crystal  space group  theory  result
Au3CuRhSn9  R-3  ML-r²SCAN  ε2^inter(1.5 eV) 39.7
ScZnZr  P63mc  ML-r²SCAN  Q_LSP (−ε′/ε″) at 633 nm 0.09
MnO3Zn2  Cm  ML-r2SCAN+U with independent particles and r2SCAN+U's gap  Abbe value 14.3
CaPd2Sn  P63/mmc  ML-r²SCAN  Q_LSP (−ε′/ε″) at 633 nm 0.86